Machine-learning estimates, not calculations

With ML-estimated r²SCAN+rVV10, we obtain for Ga(001) with a NdGa$_{2}$(10$\bar{1}$1) overlayer a work of separation of 1.9 J/m². With ML-estimated r²SCAN+rVV10, we obtain for PrCd(100) with a VNi$_{3}$(101) overlayer a work of separation of 3.7 J/m². With ML-estimated r²SCAN+rVV10, we obtain for SiGe(110) with a ZnAl$_{2}$O$_{4}$(100) overlayer a work of separation of 2.3 J/m². Calculations on MgB$_{2}$(10$\bar{1}$0) with a V$_{6}$Si$_{5}$(011) overlayer with ML-estimated r²SCAN+rVV10 yield a work of separation of 4.5 J/m².